Neither calculated nor measured, every value below is a machine-learned model's estimate of what the named method would find. Some random noise has been added.

Property: interfacial dopant segregation energy; system: an interstitial Fe atom at the amorphous Hf2La2O7/Si(001) interface (remark: an idealized interface; a learned potential made the glass); estimated r2SCAN value: 0.0 eV.
If estimated HSE06 is used for the defect in silicon made by adding the Ag_i defect to the dopant-decorated vacancy TeV (remark: all defects neutral), the resulting interstitial-to-cluster binding energy is 3.9 eV.
What does estimated r2SCAN give for the work of separation after relaxation of Nb-ended 211 MAX-type Nb2AlC(0001) covered first with 6.0 S atoms per square nanometre and then with Sn(100) (remark: not checked against measurements)? 0.53 J/m2.
This section concerns the 1NN complex of a single Co atom replacing Si with S at an interstitial site in 4H-SiC, whose defect-pair binding energy (all species neutral, positive for attraction) in estimated HSE06 is about 4.2 eV.
For the binding energy (neutral pair relative to its separate neutral parts, positive if bound) of the first-neighbour pair formed by the Cl_O substitutional defect and one Mg atom in place of a host Al atom in α-Al2O3, estimated HSE06 yields 6.70 eV.
Next is the first-neighbour pair formed by Mn occupying one Sn site and an interstitial W atom in rutile SnO2 (remark: all defects neutral), where estimated HSE06 puts the binding energy at about 4.83 eV.
This section concerns one Ti atom in an interstitial position at the interface of Ge(001) with an overlayer of V (remark: an idealized interface), whose best-site segregation energy (interface minus semiconductor interior) in estimated r2SCAN is -2.8 eV.
